AlB3C3 (space group Ima2)
functional: ML-r²SCAN+rVV10
K_0: 165 GPa

Ba9Eu5Mg2Ge2Ru2 (space group P-3m1)
functional: ML-DFT (r2SCAN)
K_0: 18.4 GPa

Rb8Zn8Mg7MoO16 (space group P1)
functional: ML-DFT (r2SCAN)
K_0: 47.7 GPa

Zn2BH14C9N11O4 (space group P212121)
functional: ML-r²SCAN+rVV10
K_0: 17.7 GPa

Ag3TeAs2IrS4 (space group P-1)
functional: ML-r²SCAN+rVV10
K_0: 54 GPa

MoTi3C4 (space group R-3m)
functional: ML-DFT (r2SCAN)
K_0: 291 GPa

CaBiBa (space group Pnma)
functional: ML-DFT (r2SCAN)
K_0: 27.2 GPa

ScMgCCl (space group P63mc)
functional: ML-DFT (r2SCAN)
K_0: 81 GPa

strontium gadolinium chloride SrGdCl5 (space group C2/c)
functional: ML-r²SCAN+rVV10
K_0: 45.2 GPa

V-Mo-Ni compound V6Mo5Ni (space group Immm)
functional: ML-DFT (r2SCAN)
K_0: 233 GPa

scandium indium sulfide ScIn3S6 (space group I41/amd)
functional: ML-DFT (r2SCAN)
K_0: 67 GPa

Na3LiBi4H18F6 (space group P-3m1)
functional: ML-DFT (r2SCAN)
K_0: 16.2 GPa